Rough figures, taken from calculations and perturbed at random

approximate HSE06 gives F on O's site next to Mg on Zr's site in monoclinic ZrO2 [P21/c] an Eb (isolated defects minus complex) for F_O• + Mg_Zr′′ -> (F_O–Mg_Zr)′ of 0.84 eV.
approximate HSE06 predicts that Ga on Zn's site next to Mg on Zn's site in InGaZnO4 [P2/m] (an ordered alloy) has an Eb (isolated defects minus complex) for neutral defects of -0.69 eV.
approximate HSE06 predicts that interstitial H next to interstitial H in α-Al2O3 [R-3c] has an Eb (isolated defects minus complex) for Hᵢ′ + Hᵢ′ -> (Hᵢ–Hᵢ)′′ of -0.05 eV.
approximate HSE06 gives the Hᵢ-V_O complex in HZO [Pc, No. 7] (ordered alloy phase) an Eb (isolated defects minus complex) for V_O× + Hᵢ′ -> (V_O–Hᵢ)′ of 0.69 eV.
approximate HSE06 gives Al on La's site next to Al on La's site in hexagonal La2O3 [P-3m1] an Eb (isolated defects minus complex) for Al_La× + Al_La× -> (Al_La–Al_La)× of 0.01 eV.
approximate HSE06 predicts that interstitial C next to interstitial O in diamond cubic Si [Fd-3m] has an Eb (isolated defects minus complex) for EF at the CBM of 1.24 eV.
approximate HSE06 predicts that the In_Ga-C_O complex in beta-gallium(III) oxide (remark: C_O–In_Ga(+4) may not be converged; C_O(+5) may not be converged) has an Eb (isolated defects minus complex) for Fermi level at the host's own trapped hole's level of -0.58 eV.
approximate HSE06 predicts that the Mg_Ga-Ga_As complex in zinc blende gallium arsenide has an Eb (isolated defects minus complex) for Ga_As× + Mg_Ga′ -> (Ga_As–Mg_Ga)′ of 0.94 eV.
approximate HSE06 predicts that the Oᵢ-Oᵢ complex in beta-silicon nitride (remark: O_i–O_i can rearrange into a lower defect) has an Eb (isolated defects minus complex) for Oᵢ× + Oᵢ× -> (Oᵢ–Oᵢ)× of 1.54 eV.
approximate HSE06 predicts that the Zr_Sc-Al_Sc complex in bixbyite scandia has an Eb (isolated defects minus complex) for Al_Sc× + Zr_Sc′ -> (Al_Sc–Zr_Sc)′ of 0.52 eV.
approximate HSE06 predicts that the Si_Zn-Na_Zn complex in wurtzite zinc oxide (remark: a level of Na_Zn may be missing) has an Eb (isolated defects minus complex) for EF at midgap of 0.91 eV.
approximate HSE06 gives the Fᵢ-S_N complex in α-gallium nitride (remark: the host may rearrange around S_N–F_i(+2); F_i can rearrange into a lower defect) an Eb (isolated defects minus complex) for S_N• + Fᵢ• -> (S_N–Fᵢ)•• of -0.01 eV.